Compound  Symmetry  Theory  Electron effective mass m* [m₀]
Mg3SnSe4  Cmmm  ML-r²SCAN+rVV10  0.3
YbCl2  Pbca  ML-r2SCAN  0.4
C14H12O8SZn  P2/c  ML-r²SCAN+rVV10  6
LuTeBr  P3m1  ML-r²SCAN+rVV10  0.7
RbKSnSeS2  P-1  ML-r2SCAN  0.5
Cs2Rb2HfI2Br6  Pcca  ML-r²SCAN+rVV10  4
Rb2NpI6  R-3  ML-r²SCAN+rVV10  11
Ca2HgMoO6  C2/m  ML-r2SCAN  1.2
Nb2CoZnBi2  Pm  ML-r2SCAN  0.9
AcYPuO6  P312  ML-r²SCAN+U  19
NdSb3Te6  C2  ML-r²SCAN+rVV10  0.25
ordered Bi2Mo0.5W0.5O7  I-4  ML-r²SCAN+rVV10  1.5